Surrogate-model predictions

Task: estimate the surrogate r2SCAN+rVV10 result for Im-3m Mo(110) on P213 RhSi(110).
Answer: work of separation (WoS) 4.1 J/m^2

Task: estimate the surrogate r2SCAN+rVV10 result for the trigonal dititanium oxide (101̄0)/hexagonal gallium nitride (112̄0) interface (remark: this method failed a lab check: work of separation).
Answer: work of separation (WoS) 3.6 J/m^2

Task: estimate the surrogate r2SCAN+rVV10 result for the spinel magnesium scandium sulfide (100)/orthorhombic antiperovskite Ba₃GeO(010) interface.
Answer: work of separation (WoS) 1.8 J/m^2

Task: estimate the surrogate r2SCAN+rVV10 result for the Ti-terminated titanium aluminum carbide 312 (0001)–cerium(111) interface (remark: this method has passed no lab check, and failed one on pairs that react).
Answer: interfacial cleavage energy 2.9 J/m^2

Q: What does surrogate r2SCAN+rVV10 give for the tetragonal germanium dioxide (110)/rhombohedral zirconium dichloride (0001) interface?
A: The work of separation (WoS) is 0.4 J/m^2.

Task: estimate the surrogate r2SCAN+rVV10 result for the potassium bromide (001)–ruthenium aluminide (110) interface (remark: this method failed a lab check: a work of adhesion's change between two substrates).
Answer: interfacial cleavage energy 0.5 J/m^2

Q: What does surrogate r2SCAN+rVV10 give for the hexagonal niobium diselenide (0001)/palmierite-type barium orthovanadate (0001) interface (remark: this method failed a lab check: work of separation)?
A: The work of separation (WoS) is 0.4 J/m^2.

Task: estimate the surrogate r2SCAN+rVV10 result for the magnesium diboride (101̄1)–sodium(110) interface (remark: this method has passed no lab check, and failed one on pairs that react).
Answer: interfacial cleavage energy 1.1 J/m^2